Machine-learning estimates for known or invented materials

Task: estimate the ML-DFT (r2SCAN) result for orthorhombic BeSnAsP [I212121, orthorhombic].
Answer: hole effective mass along [001] 0.40 m_e